{"compound": "monoclinic Al4Ca3Mg7", "space_group": "C2/m, #12", "method": "ML-r2SCAN", "imaginary part of the interband dielectric function at 2 eV": 19.3}
{"compound": "hexagonal Ca3Ir2La6Pt6", "space_group": "P6_3/mcm, #193", "method": "ML-r2SCAN", "imaginary part of the interband dielectric function at 2 eV": 14.5}
{"compound": "cubic RhRuSbZn", "space_group": "F-43m, #216", "method": "ML-r2SCAN", "imaginary part of the interband dielectric function at 2 eV": 18.5}
{"compound": "RhPt4Ag", "space_group": "P4/mmm", "method": "ML-r2SCAN", "imaginary part of the interband dielectric function at 2 eV": 22.3}
{"compound": "orthorhombic La2Pd15Sn12Sr4", "space_group": "Immm, #71", "method": "ML-r2SCAN", "imaginary part of the interband dielectric function at 2 eV": 12.2}
{"compound": "Ni12Sn3Sb", "space_group": "P4/mmm", "method": "ML-r2SCAN", "imaginary part of the interband dielectric function at 2 eV": 18.3}
{"compound": "tetragonal Ge3Ni13P4Y2", "space_group": "P4mm, #99", "method": "ML-r2SCAN", "imaginary part of the interband dielectric function at 2 eV": 15.3}
{"compound": "tetragonal Al2MgY2", "space_group": "P4/mbm, #127", "method": "ML-r2SCAN", "imaginary part of the interband dielectric function at 2 eV": 14.9}
{"compound": "monoclinic Ag3Al5Fe2Pt", "space_group": "P2/m, #10", "method": "ML-r2SCAN", "imaginary part of the interband dielectric function at 2 eV": 19.8}
{"compound": "orthorhombic Ca5Ni4Si6", "space_group": "Immm, #71", "method": "ML-r2SCAN", "imaginary part of the interband dielectric function at 2 eV": 12.0}
{"compound": "tetragonal AuCo2Mo4Rh", "space_group": "P4/mmm, #123", "method": "ML-r2SCAN", "imaginary part of the interband dielectric function at 2 eV": 33.8}
{"compound": "hexagonal HfIn6V6", "space_group": "P6/mmm, #191", "method": "ML-r2SCAN", "imaginary part of the interband dielectric function at 2 eV": 20.7}
{"compound": "Zr3NiAl3Ge2", "space_group": "P-62m", "method": "ML-r2SCAN", "imaginary part of the interband dielectric function at 2 eV": 22.2}
{"compound": "rhombohedral Bi6PdTi", "space_group": "R-3, #148", "method": "ML-r²SCAN+rVV10", "imaginary part of the interband dielectric function at 2 eV": 27.2}
{"compound": "trigonal Ba2CaMn2Si8Sr", "space_group": "P3m1, #156", "method": "ML-r2SCAN", "imaginary part of the interband dielectric function at 2 eV": 14.3}
{"compound": "hexagonal CuGe2La2MgSc2", "space_group": "P6/mmm, #191", "method": "ML-r2SCAN", "imaginary part of the interband dielectric function at 2 eV": 16.9}
{"compound": "tetragonal Ba6Fe10Pd5Sb3", "space_group": "P-4m2, #115", "method": "ML-r2SCAN", "imaginary part of the interband dielectric function at 2 eV": 13.7}
{"compound": "tetragonal InIr2V", "space_group": "P4/mmm, #123", "method": "ML-r2SCAN", "imaginary part of the interband dielectric function at 2 eV": 28.2}
{"compound": "tetragonal Al9Co2La", "space_group": "I4_1/amd, #141", "method": "ML-r2SCAN", "imaginary part of the interband dielectric function at 2 eV": 27.2}
{"compound": "ZrInAl2", "space_group": "P4/mmm", "method": "ML-r2SCAN", "imaginary part of the interband dielectric function at 2 eV": 13.2}
{"compound": "orthorhombic CaZnZr", "space_group": "Cmcm, #63", "method": "ML-r2SCAN", "imaginary part of the interband dielectric function at 2 eV": 17.2}
{"compound": "Mg4AlIn4Ga4Au7", "space_group": "Cm", "method": "ML-r2SCAN", "imaginary part of the interband dielectric function at 2 eV": 15.4}
{"compound": "MgZn5Sn", "space_group": "P4/mmm", "method": "ML-r2SCAN", "imaginary part of the interband dielectric function at 2 eV": 21.4}
{"compound": "hexagonal GaNbZn", "space_group": "P6_3/mmc, #194", "method": "ML-r2SCAN", "imaginary part of the interband dielectric function at 2 eV": 19.0}